Properties predicted by machine learning for possibly hypothetical materials (not first-principles results):

When amorphous Y0.51Si0.49Ox is calculated with ML-r2SCAN meta-GGA (remark: a learned potential made the glass), the estimated bandgap with tail states is 4.62 eV. We ran ML-r2SCAN meta-GGA on the (112) surface of Ti-Mn-Pt compound Ti5MnPt6 in Immm and found that its work function Φ is 4.29 eV. We ran ML-HSE06 hybrid DFT on the point defect Li_Zn in ordered ZnTe0.75Se0.25 in P-43m (remark: further charges may be stable) and found that its acceptor ionization energy (0/−) is 0.06 eV. When Hf2BSb in P6_3/mmc is calculated with ML-r2SCAN meta-GGA, the formation energy per atom is -0.70 eV per atom. We ran ML-HSE06 hybrid DFT on MgPtTeO6 in P4_2nm and found that its high-frequency dielectric constant is 4.82. When carbon diffusing interstitially in copper tin carbide (Cu3SnC) in Pm-3m (path: the easiest) is calculated with ML-r²SCAN on a learned potential's paths, the migration energy ΔEm is 0.99 eV. We ran ML-r2SCAN meta-GGA on the (20-21) surface of Hf-Cu compound Hf2Cu in P6_3/mmc and found that its work function Φ is 3.88 eV. We ran ML-r²SCAN+rVV10 on Fm-3m Pt(110) on I4/mmm Sr2TiO4(001) (remark: this method failed a lab check) and found that its work of separation is 1.66 J/m2.